R-3m CaCN2(11-20) on Fm-3m HfO2(111) by ML-r²SCAN+rVV10 with HSE06 band edges -> valence-band offset (CaCN₂ minus HfO₂) 1.36 eV
melt-quenched amorphous 53.3Y₂O₃–27.1Al₂O₃–13.1SiO₂–6.5La₂O₃ (mol%) by ML-HSE06 (remark: a learned potential made the glass) -> estimated bandgap energy with band tails included 5.18 eV
C2/m Sr₂Ru₃O₁₀(110)/P3̄m1 Pd₃P₂S₈(0001) junction by ML-r²SCAN+rVV10 (remark: this method failed a lab check) -> W_sep 0.26 J m-2
Bi₂STe₂ [R3̄m], vacancy-mediated Bi self-diffusion, ion charge: 3, path: the easiest by ML-HSE06 on a learned potential's paths -> E_m 1.34 eV
ReB2 on ZnS(110) by ML-r2SCAN -> interfacial energy γ 2.69 J m-2
CLa₂SnY [P4/mmm] by ML-r2SCAN -> formation energy -0.63 eV/atom
Fe₄NiZr [F4̄3m] by ML-r2SCAN -> intraband plasma frequency 3.17 eV
LaN₃SrTi [P4/nmm] by ML-r2SCAN -> formation energy -1.58 eV/atom
AlCl₈Pa [I4̄], at T = 300 K by ML-r2SCAN -> lattice thermal conductivity without isotope scattering 0.43 W/(m·K)
MoPd₄Pt₅ [P4/mmm] by ML-r2SCAN -> bulk elastic modulus 236 GPa
Ag₂ScSn₂Yb [Pca2₁] by ML-r2SCAN -> estimated VBM–CBM gap 0.00 eV
As₂SeSn₄ [Pm] by ML-PBEsol -> ρ(300 K) 46.3 μΩ-cm